Estimates from a network trained on simulations for real and hypothetical materials (not simulated directly):

When La2MgZrO6 [P21/c] is calculated with ML-r2SCANh, the high-frequency dielectric constant is 4.2.

We ran ML-r2SCANh on Co1 In1 Mg1 S4 [P-1] and found that its high-frequency dielectric constant is 7.1.

We ran ML-HSE06 hybrid DFT on PdScF6 [P-1] and found that its high-frequency dielectric constant is 2.7.

When In3AgTe4Se [Pna21] is calculated with ML-HSE06 hybrid DFT, the high-frequency dielectric constant is 7.9.

When Nd2 O6 Pd1 Sn1 [P21/c] is calculated with ML-r2SCAN+U and HSE06, the high-frequency dielectric constant is 4.7.

We ran ML-r2SCAN and HSE06 on Bi3 C1 Mn2 S13 Y3 [P63] and found that its high-frequency dielectric constant is 7.8.

We ran ML-HSE06 hybrid DFT on VMo12H42C12NO4 [P-1] and found that its high-frequency dielectric constant is 4.6.

When Ag1 La5 Te8 [I-4] is calculated with ML-HSE06 hybrid DFT, the high-frequency dielectric constant is 10.